Estimates for ideal, clean interfaces

| Compound | Method | Remark | Result |
|---|---|---|---|
| FeSi2(010) [Cmce] on Y2SiO5(11-1) [C2/c] | ML-estimated r2SCAN+rVV10 | - | work of separation per unit area 1.26 J/m^2 |
| Zr(0001)–Ti-terminated Ti3AlC2(0001) (312 MAX type) interface | ML-estimated r2SCAN+rVV10 | this method has passed no lab check, and failed one on pairs that react | interface separation energy 3.92 J/m^2 |
| Pt2Si3(10-10) [P63/mmc] on ZnGa2Te4(100) [I-4] | ML-estimated r2SCAN+rVV10 | this method failed a lab check: work of separation | work of separation per unit area 0.53 J/m^2 |
| Fe3Al(110) [Fm-3m] on Pt2Si(112) [I4/mmm] | ML-estimated r2SCAN+rVV10 | - | work of separation per unit area 4.22 J/m^2 |
| ThN(111) [Fm-3m] on YSi2(103) [I41/amd] | ML-estimated r2SCAN+rVV10 | - | work of separation per unit area 2.45 J/m^2 |
| C2/m NbAs2(001) on Pn-3m SiC2N4(110) | ML-estimated r2SCAN+rVV10 | this method failed a lab check: work of separation | work of separation per unit area 0.88 J/m^2 |
| YGe3(001) [Cmcm] on Cd(0001) [P63/mmc] | ML-estimated r2SCAN+rVV10 | - | work of separation per unit area 1.17 J/m^2 |
| Pt(111)–Na2O(110) (antifluorite type) interface | ML-estimated r2SCAN+rVV10 | this method failed a lab check: a work of adhesion's change between two substrates | interface separation energy 1.3 J/m^2 |
| Im-3m Nb(111) on Pnma PtSi(101) | ML-estimated r2SCAN+rVV10 | - | work of separation per unit area 3.87 J/m^2 |
| K(110) [Im-3m] on In(101) [I4/mmm] | ML-estimated r2SCAN+rVV10 | - | work of separation per unit area 0.77 J/m^2 |
| WP2(021) [Cmc21] on PrPt2(100) [Fd-3m] | ML-estimated r2SCAN+rVV10 | - | work of separation per unit area 3.16 J/m^2 |
| HfB12(110) [Fm-3m] on Nb3Pt(110) [Pm-3n] | ML-estimated r2SCAN+rVV10 | - | work of separation per unit area 5.97 J/m^2 |
| CuPd(110)–Si-terminated La2SiO5(010) (X1 oxyorthosilicate type) interface | ML-estimated r2SCAN+rVV10 | this method failed a lab check: a work of adhesion's change between two substrates | interface separation energy 0.97 J/m^2 |
| Ti8Se3(001) [C2/m] on FePt(100) [P4/mmm] | ML-estimated r2SCAN+rVV10 | - | work of separation per unit area 4.18 J/m^2 |
| TiGe2(010) [Fddd] on TaMoN(001) [P4/nmm] | ML-estimated r2SCAN+rVV10 | - | work of separation per unit area 1.48 J/m^2 |
| I4/mcm Mo2B(001) on Pa-3 CuS2(110) | ML-estimated r2SCAN+rVV10 | - | work of separation per unit area 4.14 J/m^2 |
| R-3m RbHoO2(0001) on P63/mmc MoSe2(0001) | ML-estimated r2SCAN+rVV10 | - | work of separation per unit area 0.34 J/m^2 |
| SrAl4O7(001) [C2/c] on CdZnTe2(100) [P-4m2] [zincblende (110)] | ML-estimated r2SCAN+rVV10 | - | work of separation per unit area 1.06 J/m^2 |
| HfPdSn(110) [F-43m] on GeSe(100) [Pnma] | ML-estimated r2SCAN+rVV10 | - | work of separation per unit area 1.29 J/m^2 |
| YGa2(11-20) [P6/mmm] on GeTe(11-20) [R3m] | ML-estimated r2SCAN+rVV10 | this method failed a lab check: work of separation | work of separation per unit area 1.25 J/m^2 |
| RuB2(100) [Pmmn] on WC(10-10) [P-6m2] | ML-estimated r2SCAN+rVV10 | - | work of separation per unit area 4.15 J/m^2 |
| K3Sb(0001) [P63/mmc] on SiC(111)B [F-43m] | ML-estimated r2SCAN+rVV10 | - | work of separation per unit area 1.79 J/m^2 |
| Ca(001) on CaZrO3(001) (orthorhombic perovskite structure) | ML-estimated r2SCAN+rVV10 | this method failed a lab check: a work of adhesion's change between two substrates | interface separation energy 1.06 J/m^2 |
| Ra(110) [Im-3m] on HoRh(100) [Pm-3m] | ML-estimated r2SCAN+rVV10 | - | work of separation per unit area 2.08 J/m^2 |